## (2-1-13)-oriented rhombohedral Pb2HfTiO6 surface in R3, No. 146
ML-r2SCAN results
E_vac − E_VBM: 5.89 eV

## (0001)-oriented rhombohedral UO2F2 surface in R-3m, No. 166
ML-r2SCAN+rVV10 results
E_vac − E_VBM: 9.26 eV

## (10-2)-oriented triclinic C12H11IN2O surface in P-1, No. 2
ML-r2SCAN+rVV10 results
E_vac − E_VBM: 5.39 eV

## (103)-oriented orthorhombic C5H8ClNO3 surface in P2_12_12_1, No. 19
ML-r2SCAN results
E_vac − E_VBM: 6.32 eV

## (100)-oriented orthorhombic Mo2S3Se surface in Cmce, No. 64
ML-r2SCAN+rVV10 results
E_vac − E_VBM: 5.58 eV

## La3AlSe6 in Cmc21, (110) surface
ML-r2SCAN results
E_vac − E_VBM: 5.07 eV

## PBr5 in Pmmn, (001) surface
ML-r2SCAN+rVV10 results
E_vac − E_VBM: 6.70 eV

## (010)-oriented monoclinic CoFeSi2N4 surface in Pc, No. 7
ML-r2SCAN+rVV10 results
E_vac − E_VBM: 4.27 eV

## (110)-oriented monoclinic TeSO6 surface in C2/m, No. 12
ML-r2SCAN results
E_vac − E_VBM: 8.93 eV

## (10-1)-oriented monoclinic ZrSnO4 surface in P2/c, No. 13
ML-r2SCAN results
E_vac − E_VBM: 6.95 eV

## (001)-oriented monoclinic CuPt2S4 surface in P2/m, No. 10
ML-r2SCAN results
E_vac − E_VBM: 5.19 eV

## (001)-oriented tetragonal Bi2OTe2 surface in P4/nmm, No. 129
ML-r2SCAN+rVV10 results
E_vac − E_VBM: 5.20 eV

## Sr2Nb2O7 in Cmc21, (010) surface
ML-r2SCAN+rVV10 results
E_vac − E_VBM: 6.97 eV

## (111)-oriented orthorhombic RbBC8 surface in Ama2, No. 40
ML-r2SCAN results
E_vac − E_VBM: 3.20 eV

## V3Zn3Ga2Rh6O20 in Pbcn, (001) surface
ML-r2SCAN results
E_vac − E_VBM: 4.68 eV

## SrGa2SnO6 in C2/m, (001) surface
ML-r2SCAN results
E_vac − E_VBM: 4.11 eV

## (210)-oriented orthorhombic SrSO4 surface in Pnma, No. 62
ML-r2SCAN+rVV10 results
E_vac − E_VBM: 7.61 eV

## Ca4SnSiO8 in F-43m, (310) surface
ML-r2SCAN results
E_vac − E_VBM: 4.41 eV

## (010)-oriented triclinic BiSb2AsO6 surface in P-1, No. 2
ML-r2SCAN results
E_vac − E_VBM: 5.62 eV

## (110)-oriented chalcopyrite LiGaSe2 surface
ML-r2SCAN+rVV10 results
E_vac − E_VBM: 6.26 eV

## (001)-oriented triclinic CuSi4O9N2 surface in P-1, No. 2
ML-r2SCAN+rVV10 results
E_vac − E_VBM: 6.90 eV

## KScS2 in R-3m, (10-14) surface
ML-r2SCAN+rVV10 results
E_vac − E_VBM: 4.93 eV

## La3GaO6 in Cmc21, (110) surface
ML-r2SCAN+rVV10 results
E_vac − E_VBM: 4.99 eV

## (111)-oriented monoclinic Rb4WS5 surface in P2_1, No. 4
ML-r2SCAN results
E_vac − E_VBM: 3.79 eV

## Pb2Nb2O7 in C2, (11-1) surface
ML-r2SCAN results
E_vac − E_VBM: 6.09 eV

## (103)-oriented orthorhombic Li2PbNiO4 surface in Imma, No. 74
ML-r2SCAN+U results
E_vac − E_VBM: 5.39 eV

## (20-1)-oriented monoclinic CsIn5Si2Sn2Se14 surface in C2/c, No. 15
ML-r2SCAN+rVV10 results
E_vac − E_VBM: 4.94 eV

## (100)-oriented monoclinic Na2NiZrO4 surface in P2/m, No. 10
ML-r2SCAN results
E_vac − E_VBM: 4.21 eV

## (120)-oriented orthorhombic Sr4Mg3Ni3O11 surface in Pmn2_1, No. 31
ML-r2SCAN+U results
E_vac − E_VBM: 4.07 eV

## Zn3(SO4)2(SeO4) in Pnma, (130) surface
ML-r2SCAN results
E_vac − E_VBM: 7.95 eV

## (110)-oriented orthorhombic K6OS2 surface in Immm, No. 71
ML-r2SCAN results
E_vac − E_VBM: 2.43 eV

## (11-20)-oriented trigonal Ga2SeS surface in P3m1, No. 156
ML-r2SCAN+rVV10 results
E_vac − E_VBM: 5.73 eV